ML-r2SCAN meta-GGA predicts that Ba5Sr2In4Ga4Ag2 in Cmmm has an ωp of 2.1 eV.

ML-r2SCAN meta-GGA predicts that Ca2Pd2Au3 in C2/m has an ωp of 4.5 eV.

ML-r2SCAN meta-GGA predicts that Sr2Ni3ZnSb4 in P-4m2 has an ωp of 3.7 eV.

ML-r2SCAN+rVV10 gives Sn2InSe2 in R-3m an ωp of 3.8 eV.